amorphous Sb11Se77S12 by ML-r2SCAN+D3 (remark: a learned potential made the glass) => formation energy per atom 0.0 eV atom⁻¹
interface of Ga$_{0.625}$In$_{0.375}$N with Zn$_{0.625}$Mg$_{0.375}$O on a (10$\bar{1}$0) GaN substrate by ML-HSE06+SOC (remark: this method failed a lab check) => conduction band lineup (second layer measured from the first layer) 1.0 eV
Fm-3m Na2Se(111) on Pnma LaYO3(100) by ML-r2SCAN+rVV10 with HSE06 band edges => valence band lineup (film measured from the substrate) 1.2 eV
Pb$_{16}$Zr$_{15}$MoO$_{48}$ in P1 by ML-r2SCAN and HSE06 => clamped-ion dielectric permittivity ε(∞) 5.3